Estimates, from a fitted model

Columns: ML-estimated Debye temperature [kelvin]; ML-estimated heat of formation [eV atom⁻¹]
disodium hexasulfide [Pnma] | 240 -0.55
HfNbTiSZr | 300 -0.79
Dy3NiO4 | 390 -3.17
Na2CsAs | 170 -0.50
Ru3Cr3Sr2 | 250 0.08
KFeB4O6Cl3 | 360 -2.21
As2PdCu | 260 -0.25
InNa3N2 | 380 -0.15
Al3MnBi5 | 140 -0.09
Ce3Co4Ge4 [I-43m] | 310 -0.67
AuHoSi | 300 -0.84
Bi3NiMn | 120 -0.06
Cu3SrP | 290 -0.45
Ir0.88Pt0.12Te2 | 200 -0.32
Lu3SbC2 | 290 -0.79
Co3Yb2N6 | 400 -0.65
W5Sr6O20 | 320 -2.83
Rh3Al10Yb2 | 400 -0.73
BiCr | 200 0.04
Si0.02Sn0.98Sb | 200 -0.09
BiNbY | 210 -0.55
In4V2Ti | 310 -0.12
Ti0.2Hf0.84Mn1.06P0.9 | 420 -0.95
Ti2Al0.47Bi0.53C | 510 -0.74
Pt2NbB2 | 280 -0.49
Eu2Ru2S7 [Fd-3m] | 300 -1.22
MgPd1.22Ni0.03Sb | 280 -0.67
Si3Ir5 | 310 -0.56
TiYP | 400 -1.23
Mn0.03Ni0.97S | 380 -0.51
Tl3La3CaSrTe8 | 150 -1.37
SnRhBi | 220 -0.34